Surrogate-model predictions

[surrogate r2SCAN+rVV10] AgGaSe2(101)/BaBiO3(10-1) junction: ideal work of separation (W_sep) = 1.03 J m⁻²
[surrogate r2SCAN+rVV10] V2AlC(0001)/Zr3O(0001) junction: ideal work of separation (W_sep) = 4.63 J m⁻²
[surrogate r2SCAN+rVV10] Al(111)/PdSi(011) junction: ideal work of separation (W_sep) = 1.94 J m⁻²
[surrogate r2SCAN+rVV10] ScTe(10-11)/CrB(010) junction: ideal work of separation (W_sep) = 3.21 J m⁻²
[surrogate r2SCAN+rVV10] W2C(010)/Ag2GeO3(001) junction (remark: this method failed a lab check: work of separation): ideal work of separation (W_sep) = 3.19 J m⁻²
[surrogate r2SCAN+rVV10] ScB2(10-11)/Mo2N(001) junction: ideal work of separation (W_sep) = 3.46 J m⁻²
[surrogate r2SCAN+rVV10] LaNi2(111)/CaCd2Sb2(01-11) junction (remark: this method failed a lab check: work of separation): ideal work of separation (W_sep) = 1.78 J m⁻²
[surrogate r2SCAN+rVV10] NiSi2(111)/cubic C(111) junction (remark: this method failed a lab check: work of separation): ideal work of separation (W_sep) = 4.03 J m⁻²